ML-r2SCAN meta-GGA predicts that the (110) surface of Sc5Ag2Sn (space group I4/mcm) has a work function of 3.51 eV.
ML-r2SCAN meta-GGA predicts that ThAl2Ge2 (space group No. 77) has a plasma energy in r2SCAN of 3.89 eV.
ML-r2SCAN+rVV10 predicts that cubic Si(100) with a tetragonal HfH2(101) overlayer, coincidence cell 3 (remark: this method failed a lab check) has a work of separation of 2.21 J/m².
ML-r2SCANh predicts that Rb4BiAl(IO3)10 (space group No. 5) has an estimated band gap of 4.50 eV.